# Surrogate-model predictions for materials that may not exist

ML-r²SCAN+rVV10 with HSE06 band edges run on Cmcm TiSi2(010) on P21/c LaVO4(010), fit 3 (remark: this method failed a lab check) finished: n-type SBH = 0.71 eV
ML-r²SCAN+rVV10 with HSE06 band edges run on Fm-3m LaBi(100)/Fm-3m SrO(100) (remark: this method failed a lab check) finished: n-type SBH = 1.64 eV
ML-r²SCAN+rVV10 with HSE06 band edges run on Fm-3m Ca(111) on P4/nmm BaHfN2(001), fit 2 (remark: this method failed a lab check) finished: n-type SBH = 0.52 eV
ML-r²SCAN+rVV10 with HSE06 band edges run on P63/mmc Ti(0001)/C2/c Y2GeO5(10-1) (remark: this method failed a lab check) finished: n-type SBH = 1.06 eV
ML-r²SCAN+rVV10 with HSE06 band edges run on Fd-3m LiZn(111)/P63/mmc GaSe(0001) (remark: this method failed a lab check) finished: n-type SBH = 0.11 eV
ML-r²SCAN+rVV10 with HSE06 band edges run on Pm-3m NiAl(110)/P-3m1 BaMg2Bi2(10-11), lattice match 4 (remark: this method failed a lab check) finished: n-type SBH = 0.51 eV
ML-r²SCAN+rVV10 with HSE06 band edges run on Fm-3m HfC(100)/P42/mnm MnF2(100) (remark: this method failed a lab check) finished: n-type SBH = 2.23 eV
ML-r²SCAN+rVV10 with HSE06 band edges run on P63/mmc Ru(10-10) on P-4m2 AlInP2(100) [zincblende (110)] (remark: this method failed a lab check) finished: n-type SBH = 0.90 eV
ML-r²SCAN+rVV10 with HSE06 band edges run on Fd-3m ScNi2(100)/Fm-3m LiCl(100) (remark: this method failed a lab check) finished: n-type SBH = 2.93 eV
ML-r²SCAN+rVV10 with HSE06 band edges run on Pm-3m TbZn(111) on Cm B4C(010) (remark: this method failed a lab check; 4f levels left out) finished: n-type SBH = 2.15 eV
ML-r²SCAN+rVV10 with HSE06 band edges run on Fm-3m NbN(100) on I-42d CuAlSe2(103) (remark: this method failed a lab check) finished: n-type SBH = 1.11 eV
ML-r²SCAN+rVV10 with HSE06 band edges run on P-6m2 WN(10-10)/P-31m Li2ZrF6(10-11), lattice match 2 (remark: this method failed a lab check) finished: n-type SBH = 2.33 eV
ML-r²SCAN+rVV10 with HSE06 band edges run on P42/mnm CrO2(101)/R-3m MgB9N(0001) (remark: this method failed a lab check) finished: n-type SBH = 1.59 eV
ML-r²SCAN+rVV10 with HSE06 band edges run on I4/mmm WSi2(110)/I41/amd HfSiO4(100) (remark: this method failed a lab check) finished: n-type SBH = 2.37 eV
ML-r²SCAN+rVV10 with HSE06 band edges run on P4/mmm PdHg(101)/C2/c Nb2O5(100) (remark: this method failed a lab check) finished: n-type SBH = 0.24 eV
ML-r²SCAN+rVV10 with HSE06 band edges run on Fm-3m LaBi(100) on Cmcm BaZnOS(110), fit 3 (remark: this method failed a lab check) finished: n-type SBH = 1.51 eV